Surrogate-model predictions

At the surrogate HSE06 level, one As atom in place of a host Al atom directly beside an interstitial Cr atom in α-Al2O3 (remark: shallow levels aren't counted) shows a ε(-1/-2) above the valence band maximum of 6.28 eV.

At the ML-HSE06 level, tantalum in place of one titanium atom next to a Cr_i interstitial in rutile TiO2 shows a neutral binding energy of 0.21 eV.

At the estimated HSE06 level, Te on O's site next to Zn on Zr's site in monoclinic ZrO2 (remark: shallow levels aren't counted) shows a position of the 0/-2 level above the VBM of 2.5 eV.

According to estimated HSE06, B on Si's site next to N on Si's site in 4H-SiC (P63mc) has an energy released by the reaction B_Si(-1) + N_Si(-1) → B_Si–N_Si(-2) of -0.19 eV.

At the surrogate HSE06 level, interstitial Ga in the first coordination shell of substitutional Hf on the Ga site in α-GaN (remark: shallow levels aren't counted) shows a transition level for +2/0 relative to the VBM of 2.83 eV.

According to ML-predicted HSE06, Si occupying one N site as a nearest neighbour of Te substituting for N in β-Si3N4 (P63/m) (remark: shallow levels aren't counted) has a ε(0/-2) referenced to the valence band edge of 4.95 eV.

According to estimated HSE06, an extra Ni atom between lattice sites with the S-on-O substitution as its nearest neighbour in monoclinic HfO2 (remark: shallow levels aren't counted) has a +6/+4 thermodynamic level below the CBM of 4.67 eV.

According to estimated HSE06, Sr on interstitial sites, q = +2 in InGaAs2 (ordered zinc-blende) has a migration energy of 1.24 eV.